Values estimated by a neural network for possibly hypothetical materials (not calculations).

formula & functional & remark & VBO (In$_{0.375}$Ga$_{0.625}$As$_{0.0625}$Sb$_{0.9375}$ − AlAs$_{0.8125}$P$_{0.1875}$) [eV] \\
\hline
In$_{0.375}$Ga$_{0.625}$As$_{0.0625}$Sb$_{0.9375}$/AlAsP (18.75% P), (001) orientation, at the in-plane lattice constant of In$_{0.375}$Al$_{0.625}$As & ML-HSE06 with spin–orbit coupling & this method failed a lab check & 1.53 \\